A fitted model's guesses for materials that may not exist (not first-principles results)

Compound, Space group, System, Method, Remark, Result
Co5MoAl2, R-3m, -, ML-r2SCAN, -, modulus of elasticity in shear 107 GPa
NbPdTe2, P2_1/c, -, ML-r2SCAN, -, modulus of elasticity in shear 16.5 GPa
Er4Sc2O, I4/mmm, -, ML-PBEsol, -, bulk resistivity at room temperature 120 μΩ cm
"monoclinic vanadium pentoxide (001)/hexagonal molybdenum diselenide (0001) junction, coincidence cell 2", -, -, ML-r2SCAN+rVV10, this method failed a lab check, ideal work of separation 0.31 J m⁻²
monolayer GeSe on NiSi2(111), -, -, ML-r2SCAN+rVV10, -, work of separation without relaxation 1.09 J m⁻²
Sr7Hf8C2N18 (100) surface, P2_1/c, -, ML-RPBE, -, RPBE ΔE_ads(*H) -0.27 eV
Sb4TeS5, Pmc21, (001) surface, ML-r2SCAN, -, surface formation energy 0.13 J m⁻²
Y3Zr2Bi3 (10-10) surface, P6_3/mcm, -, ML-r2SCAN+rVV10, -, work function φ 3.86 eV
rhenium (0001) coating on beryllium aluminate (101) (olivine structure), -, -, ML-r2SCAN+rVV10 with HSE06 band edges, -, Ec − EF at the interface 4.55 eV
Be7Al2Si6C8N4, C2, -, ML-r2SCAN, -, predicted band-gap energy 1.77 eV
MgCo2F6, R3, -, ML-r2SCAN+U, without LO-TO splitting, highest Γ-point phonon frequency 523 cm^-1
MnTi2C, C2/m, -, ML-r2SCAN, -, bulk resistivity at room temperature 62 μΩ cm
Cs2Cd3S4, P4_2/mcm, -, ML-HSE06, -, predicted band-gap energy 2.92 eV
K2Rb3OsO6, C2/m, -, ML-HSE06, -, predicted band-gap energy 1.31 eV
antimony (0001) coating on tellurium dioxide (100) (paratellurite structure), -, -, ML-r2SCAN+rVV10, this method failed a lab check, ideal work of separation 0.21 J m⁻²
"β-AlxIn1−xGaO3 (x = 0.75)/β-(AlxGa1−x)2O3 (x = 0.625) heterostructure, coherently strained to (010)-oriented β-AlGaO3", -, -, an ML model of a dielectric-dependent hybrid + SOC, this method failed a lab check, VBM of the first layer relative to the second layer 0.13 eV
orthorhombic SrCaSn (101) with a tetragonal cadmium tin arsenide (110) overlayer, -, -, ML-r2SCAN+rVV10 with HSE06 band edges, -, VBM of the film relative to the substrate -0.33 eV
Pb3BiNiFe3O13, Pc, -, ML-r2SCAN, -, heat of formation -1.30 eV per atom
"SrZrxSn1−xO3 (x = 0.25)/YScxLu1−xO3 (x = 0.5) heterostructure, coherently strained to (001)-oriented CaSnO3", -, -, an ML model of a dielectric-dependent hybrid + SOC, this method failed a lab check, VBM of the first layer relative to the second layer -1.09 eV
cadmium (0001) coating on Sn-terminated zirconium tin carbide (0001) (211 MAX structure), -, -, ML-r2SCAN+rVV10, this method failed a lab check, ideal work of separation 1.36 J m⁻²
MgAg2Ge3S5, Pnma, -, ML-r2SCAN, -, ε(0) 16.4
Sr16H18O6, P4_132, -, ML-r2SCAN+rVV10, -, heat of formation -1.29 eV per atom
LuCo3Be2 (30-31) surface, P6/mmm, -, ML-r2SCAN, -, work function φ 4.00 eV
Nb2PtTe6, C2/m, (20-1) surface, ML-RPBE, -, RPBE adsorption energy of OH 0.73 eV